Output of a DFT surrogate (not simulated directly)

SrCa2P2 [P-3m1], Cr on Ca's site by ML-HSE (remark: further charges may be stable) -> transition level above valence band (+1/0) 0.7 eV
CsKS [Pnma], sulfur vacancy (VS) by ML-HSE (remark: further charges may be stable) -> transition level above valence band (+1/0) 2.6 eV
Mg3As2 [Ia-3], arsenic self-interstitial (As_i) by ML-HSE (remark: further charges may be stable) -> transition level above valence band (+1/0) 1.0 eV
AgMgGaSe3 [Cm], strontium-for-silver substitution (SrAg) by ML-r²SCAN+rVV10 with HSE06 band edges (remark: further charges may be stable) -> transition level above valence band (+1/0) 1.3 eV
Sr6Y2Ga4O15 [C2], lanthanum-for-strontium substitution (LaSr) by ML-HSE (remark: further charges may be stable) -> transition level above valence band (+1/0) 5.1 eV
Sr5P8 [C2/m], Au on Sr's site by ML-HSE (remark: further charges may be stable) -> transition level above valence band (+1/0) 0.4 eV
LiInMo3O8 [P3m1], rhenium-for-molybdenum substitution (ReMo) by ML-HSE (remark: further charges may be stable) -> transition level above valence band (+1/0) 1.3 eV
Li2PdO2 [Immm], hydrogen interstitial defect (H_i) by ML-HSE (remark: further charges may be stable) -> transition level above valence band (+1/0) 2.0 eV
CaV2O6 [C2/m], chlorine-for-oxygen substitution (Cl_O) by ML-r²SCAN with HSE06 band edges (remark: further charges may be stable) -> transition level above valence band (+1/0) 2.6 eV
BeSiN2 [Amm2], Si vacancy by ML-HSE (remark: further charges may be stable) -> transition level above valence band (+1/0) 1.7 eV
Fr2MgSiO4 [I-4], Sb on Si's site by ML-HSE (remark: further charges may be stable) -> transition level above valence band (+1/0) 3.5 eV
Nd4Hf3O12 [P-1], In on Hf's site by ML-DD-RSH-CAM (remark: further charges may be stable; 4f levels left out) -> transition level above valence band (+1/0) 1.6 eV
V2MoO8 [P213], oxygen self-interstitial (O_i) by ML-HSE (remark: further charges may be stable) -> transition level above valence band (+1/0) 2.1 eV
Mg6Se5Te [C2/m], Te vacancy by ML-DD-RSH-CAM (remark: further charges may be stable) -> transition level above valence band (+1/0) 2.1 eV
In2AlAsP2 [P-1], sulfur-for-phosphorus substitution (SP) by ML-r²SCAN+rVV10 with HSE06 band edges (remark: further charges may be stable) -> transition level above valence band (+1/0) 1.7 eV
RbZn2(BO3)Cl2 [R32], chlorine vacancy (VCl) by ML-HSE (remark: further charges may be stable) -> transition level above valence band (+1/0) 4.2 eV
InGa9AgSe14 [Pm], indium self-interstitial (In_i) by ML-HSE (remark: further charges may be stable) -> transition level above valence band (+1/0) 1.3 eV
ordered Mg0.5Zn0.5O [Pmc21], aluminum-for-magnesium substitution (AlMg) by ML-HSE (remark: further charges may be stable) -> transition level above valence band (+1/0) 3.8 eV
MgCd2Se3 [Cc], silver-for-cadmium substitution (AgCd) by ML-r²SCAN+rVV10 with HSE06 band edges (remark: further charges may be stable) -> transition level above valence band (+1/0) 0.2 eV
Li2(SeH)I [Pnma], interstitial I by ML-HSE (remark: further charges may be stable) -> transition level above valence band (+1/0) 1.5 eV
GdBi2O4I [P4/mmm], Zr on Gd's site by ML-r²SCAN with HSE06 band edges (remark: further charges may be stable) -> transition level above valence band (+1/0) 2.1 eV
double perovskite La2ZnTiO6, niobium-for-titanium substitution (NbTi) by ML-HSE (remark: further charges may be stable) -> transition level above valence band (+1/0) 3.9 eV
Sr3Y2P4 [Pnnm], P on Y's site by ML-HSE (remark: further charges may be stable) -> transition level above valence band (+1/0) 0.6 eV
C8H5ClN2O2 [P21/c], Fe on H's site by ML-HSE (remark: further charges may be stable) -> transition level above valence band (+1/0) 1.3 eV